ML-HSE06 + spin-orbit coupling gives In0.5Al0.125Ga0.375As/GaAs on GaAs(001) (remark: this method failed a lab check) a hole barrier from the first layer into the second of 0.11 eV.
ML-HSE06 + spin-orbit coupling predicts that a GaSb0.875As0.125/GaSb heterostructure (substrate: InAs0.8125P0.1875(001)) (remark: this method failed a lab check) has a hole barrier from the first layer into the second of -0.08 eV.
ML-HSE06 + spin-orbit coupling gives an InP/In0.25Al0.625Ga0.125As heterostructure (substrate: GaSb(001)) (remark: this method failed a lab check) a hole barrier from the first layer into the second of -0.19 eV.
ML-HSE06 + spin-orbit coupling predicts that an Al0.25Ga0.75As0.9375P0.0625/ZnSe heterostructure (substrate: InP(001)) (remark: this method failed a lab check) has a hole barrier from the first layer into the second of 0.74 eV.
ML-HSE06 + spin-orbit coupling predicts that an AlSb0.5P0.5/AlSb heterostructure (substrate: InAs(001)) (remark: this method failed a lab check) has a hole barrier from the first layer into the second of -0.25 eV.
ML-HSE06 + spin-orbit coupling gives an In0.625Ga0.375P0.75Sb0.25/In0.1875Al0.8125As0.375Sb0.625 heterostructure (substrate: GaAs(001)) (remark: this method failed a lab check) a hole barrier from the first layer into the second of -0.26 eV.
ML-HSE06 + spin-orbit coupling gives an AlP/Ga0.3125In0.6875P heterostructure (substrate: Ge(110)) (remark: this method failed a lab check) a hole barrier from the first layer into the second of -0.55 eV.
ML-HSE06 + spin-orbit coupling gives an AlP0.75As0.25/Hg0.3125Zn0.6875S0.5625Se0.4375 heterostructure (substrate: GaAs(001)) (remark: this method failed a lab check) a hole barrier from the first layer into the second of 0.19 eV.
ML-HSE06 + spin-orbit coupling predicts that Zn0.1875Cd0.8125Se/MgS on GaAs(001) (remark: this method failed a lab check) has a hole barrier from the first layer into the second of 1.74 eV.
ML-HSE06 + spin-orbit coupling gives a GaP0.625As0.375/GaP0.6875As0.3125 heterostructure (substrate: GaAs(001)) (remark: this method failed a lab check) a hole barrier from the first layer into the second of 0.01 eV.
ML-HSE06 + spin-orbit coupling gives an In0.375Al0.4375Ga0.1875As/GaSb heterostructure (substrate: In0.75Al0.25As(001)) (remark: this method failed a lab check) a hole barrier from the first layer into the second of -0.85 eV.
ML-HSE06 + spin-orbit coupling predicts that an Al0.6875In0.3125As/Ga0.4375In0.5625As heterostructure (substrate: InP(110)) (remark: this method failed a lab check) has a hole barrier from the first layer into the second of -0.31 eV.
ML-HSE06 + spin-orbit coupling predicts that an In0.1875Al0.8125As0.6875P0.3125/MgSe heterostructure (substrate: Ge(110)) (remark: this method failed a lab check) has a hole barrier from the first layer into the second of 1.45 eV.
ML-HSE06 + spin-orbit coupling predicts that Cd0.75Mg0.25Te/CdS0.1875Te0.8125 on CdTe(001) (remark: this method failed a lab check) has a hole barrier from the first layer into the second of -0.11 eV.
ML-HSE06 + spin-orbit coupling gives GaAs/In0.9375Al0.0625As0.25P0.75 on InP(001) (remark: this method failed a lab check) a hole barrier from the first layer into the second of 0.48 eV.
ML-HSE06 + spin-orbit coupling gives an Al0.8125In0.1875P/In0.4375Al0.1875Ga0.375As heterostructure (substrate: AlAs0.0625P0.9375(001)) (remark: this method failed a lab check) a hole barrier from the first layer into the second of -1.12 eV.
ML-HSE06 + spin-orbit coupling predicts that a Ga0.25In0.75As/GaSb0.875As0.125 heterostructure (substrate: GaSb(001)) (remark: this method failed a lab check) has a hole barrier from the first layer into the second of -0.44 eV.
ML-HSE06 + spin-orbit coupling predicts that a Ga0.8125In0.1875Sb/Al0.75In0.25Sb heterostructure (substrate: AlSb(110)) (remark: this method failed a lab check) has a hole barrier from the first layer into the second of 0.28 eV.
ML-HSE06 + spin-orbit coupling gives In0.9375Ga0.0625As/In0.75Ga0.25As0.875P0.125 on In0.9375Ga0.0625P(001) (remark: this method failed a lab check) a hole barrier from the first layer into the second of 0.13 eV.
ML-HSE06 + spin-orbit coupling gives a Ga0.625In0.375As/Ge0.875Si0.125 heterostructure (substrate: Si(001)) (remark: this method failed a lab check) a hole barrier from the first layer into the second of -0.29 eV.
ML-HSE06 + spin-orbit coupling gives an AlAs/In0.25Al0.3125Ga0.4375As heterostructure (substrate: InP(001)) (remark: this method failed a lab check) a hole barrier from the first layer into the second of -0.32 eV.
ML-HSE06 + spin-orbit coupling gives a Ga0.875Al0.125As/GaAs heterostructure (substrate: In0.25Al0.75As(001)) (remark: this method failed a lab check) a hole barrier from the first layer into the second of -0.07 eV.
ML-HSE06 + spin-orbit coupling predicts that GaAs0.75P0.25/ZnS on GaP(110) (remark: this method failed a lab check) has a hole barrier from the first layer into the second of 1.72 eV.
ML-HSE06 + spin-orbit coupling predicts that an InSb0.1875As0.8125/GaP heterostructure (substrate: GaAs(110)) (remark: this method failed a lab check) has a hole barrier from the first layer into the second of 1.04 eV.